Estimated by a model fitted to DFT

1. monoclinic hafnia (P2$_{1}$/c), Ca substituting for Hf paired with Co in an interstitial position: ML-predicted HSE binding energy (positive if they attract) (Ca_Hf(-2) + Co_i(+2) → Ca_Hf–Co_i(0)) 1.42 eV
2. monoclinic zirconium dioxide (P2$_{1}$/c), Mn diffusing interstitially, 1+ charge state: ML-predicted r²SCAN migration barrier 2.88 eV
3. aluminum nitride, P substituting for Al paired with Sc substituting for Al: ML-predicted HSE (remark: shallow levels aren't counted) transition level above valence band (+2/0) 3.76 eV